Machine-learning estimates, not calculations

Q: What does estimated HSE give for the Zn-F pair (Zn_Al–F_O) in rhombohedral LaAlO₃ (R3̄c)?
A: The Eb for (F_O–Zn_Al)⁰ from F_O⁺ + Zn_Al⁻ (positive if bound) is 0.47 eV.

Task: estimate the ML-HSE result for the Pt-F pair (Pt_Si–F_C) in 4H-SiC (P6₃mc).
Answer: Eb for (F_C–Pt_Si)⁺ from F_C⁺ + Pt_Si⁰ (positive if bound) 3.03 eV

Q: What does ML-HSE give for Ge on Si's site next to Se on O's site in α-quartz SiO2 (P3221)?
A: The Eb for neutral defects (positive if bound) is 0.53 eV.

Task: estimate the ML-predicted HSE result for the Mg-In pair (Mg_Ga–In_Ga) in 3C-GaP.
Answer: Eb for EF = Ev + Eg/2 (positive if bound) 0 eV

Task: estimate the ML-HSE result for the O-C pair (Oᵢ–C_N) in wurtzite AlN.
Answer: Eb for EF = Ev + Eg/2 (positive if bound) 0.94 eV

Task: estimate the ML-estimated HSE result for Sc on Sr's site next to Zn on Ti's site in tetragonal SrTiO3 (I4/mcm).
Answer: Eb for (Sc_Sr–Zn_Ti)⁻ from Sc_Sr⁺ + Zn_Ti²⁻ (positive if bound) 0.11 eV

Task: estimate the ML-estimated HSE result for La on Zr's site next to interstitial C in HfZrO4 (Pc) (an ordered alloy).
Answer: Eb for EF = Ev + Eg/2 (positive if bound) 1.02 eV

Q: What does surrogate HSE give for the K-vacancy pair (Kᵢ–V_O) in α-Al₂O₃?
A: The Eb for (V_O–Kᵢ)⁰ from V_O⁻ + Kᵢ⁺ (positive if bound) is 2.32 eV.

Q: What does ML-estimated HSE give for Mn on Mo's site next to interstitial vanadium (V, which isn't a vacancy) in 2H-MoS2 (P63/mmc)?
A: The Eb for (Mn_Mo–vanadiumᵢ)⁰ from Mn_Mo⁻ + vanadiumᵢ⁺ (positive if bound) is 0.98 eV.

Q: What does ML-estimated HSE give for B on Ge's site next to Se on O's site in alpha-quartz GeO2 (P3121)?
A: The Eb for (B_Ge–Se_O)³⁺ from B_Ge⁺ + Se_O²⁺ (positive if bound) is 3.02 eV.

Task: estimate the surrogate HSE result for the Cu-Ge pair (Cuᵢ–Ge_C) in diamond (C).
Answer: Eb for (Ge_C–Cuᵢ)⁻ from Ge_C⁰ + Cuᵢ⁻ (positive if bound) 0.49 eV

Task: estimate the surrogate HSE result for Ge on Ca's site next to La on Ca's site in CaF2 (Fm-3m).
Answer: Eb for (Ge_Ca–La_Ca)²⁻ from Ge_Ca²⁻ + La_Ca⁰ (positive if bound) 1.02 eV

Q: What does ML-predicted HSE give for the Te-Al pair (Te_O–Al_Ce) in ceria (CeO₂) (Fm3̄m)?
A: The Eb for neutral defects (positive if bound) is 2.4 eV.

Q: What does ML-estimated HSE give for Sr on Ga's site next to a vacancy of O in β-Ga2O3 (C2/m)?
A: The Eb for neutral defects (positive if bound) is 2.63 eV.

Task: estimate the estimated HSE result for the Sc-Mo pair (Sc_In–Mo_In) in bixbyite In₂O₃.
Answer: Eb for (Mo_In–Sc_In)³⁺ from Mo_In³⁺ + Sc_In⁰ (positive if bound) 0.15 eV

Task: estimate the ML-HSE result for Y on Zn's site next to Zr on Zn's site in zinc-blende ZnS (F-43m).
Answer: Eb for EF = Ev + Eg/2 (positive if bound) -0.66 eV